ZrAl4Sb2Au2 (I4/mmm); ML-r2SCAN; minimum plasma frequency: 2.64 eV
Sn3Ru4Ti (I4/mmm); ML-r2SCAN; localised surface plasmon Q factor (−ε1/ε2) for 633 nm light: 0.01
Fm-3m CaO(100) on Fd-3m ZnGa2O4(111); ML-r²SCAN+rVV10 with HSE06 band edges; electron barrier from the substrate into the film: 1.32 eV
NaBF4 (Cmcm); ML-r2SCAN; r2SCAN band gap without spin-orbit coupling: 8.28 eV
LiGeBO4 (I-4); ML-r2SCAN; dimensionless Fröhlich coupling strength for electrons: 1.77
LiCeBrCl4 (C2/m); ML-r2SCAN; r2SCAN band gap without spin-orbit coupling: 1.05 eV
Au9Sn2Zn11TiBa2 (C2/m); ML-r2SCAN; T_lum (film thickness 10 nm): 20.0 %
Pt3Zn3Sr2N (Cm); ML-r2SCAN; reflectance at the dip: 44.0 %
AgClSn2Te4 (P2/m); ML-r²SCAN+rVV10; absorption cross section per particle volume (C_abs/V) for a small sphere immersed in water, 400 to 700 nm: 12.8 μm²/μm³
WPtZn2F12 (Pbcn), T = 300 K; ML-r²SCAN+U; 50% thermal conductivity accumulation frequency: 37.4 cm⁻¹
Pd4Y3B4C3 (I4/mmm), neutral vacant yttrium site (Vac_Y), Y-rich regime; ML-r2SCAN; ΔM_net: 0.00 μB
PrPtZn (Pnma); ML-r2SCAN; Poisson's ratio (μ): 0.380
Ga2VY6 (P-62m); ML-r2SCAN; paramagnetic Curie temperature θp: 330 K
Bi6Sc2BaS9 (P-3m1); ML-r²SCAN+rVV10; elastic constant C33: 59 GPa
Cs3P6N11 (P4132), at 300 K; ML-r2SCAN; coherences' conductivity κC as a percentage of total lattice thermal conductivity: 12.7
ordered EuSr1.5Ca0.5 (C2/c); ML-r2SCAN; √⟨v_F²⟩: 1.97 ×10⁵ m/s